Estimates from a network trained on simulations for real and hypothetical materials:

Ca$_{4}$Pu$_{2}$NpPb$_{2}$O$_{15}$ (Pnma) by ML-r2SCAN+rVV10 -> E$_{form}$ -2.83 eV/atom
Zn$_{3}$Sr on amorphous Al$_{2}$O$_{3}$ by ML-r2SCAN meta-GGA (remark: a learned potential made the glass) -> ideal work of separation with unrelaxed surfaces 1.72 J m-2
UIn3Sb8Se11 (Pmn21) by ML-r2SCAN+rVV10 -> bulk modulus 27.5 GPa
ZnAl$_{2}$TeS$_{3}$ (P1) by ML-r2SCAN+rVV10 -> average electron effective mass 0.34 m_0
hafnium phosphide (R3m) by ML-HSE06 hybrid DFT -> predicted bandgap 0.00 eV
amorphous In$_{0.61}$Sn$_{0.31}$Zr$_{0.08}$O$_{1.695}$ by ML-r2SCAN+rVV10 (remark: a learned potential made the glass) -> energy of formation from the elements -1.94 eV/atom
PtSnSe (Pca21), O on Se's site, in the growth that favours it most by ML-r2SCAN with HSE06 band edges (remark: further charges may be stable) -> formation energy with the Fermi level at midgap 1.60 eV
amorphous Al$_{0.35}$Zr$_{0.25}$La$_{0.24}$Hf$_{0.16}$O$_{x}$N$_{y}$ (N/(N+O) = 0.12) by ML-r2SCAN meta-GGA (remark: a learned potential made the glass) -> static relative permittivity ε$_{r}$ 19.0